1. CdMnO₁₂V₄ [C2]: ML-r²SCAN+U and HSE06 maximum energy harvesting figure of merit 0.57 GPa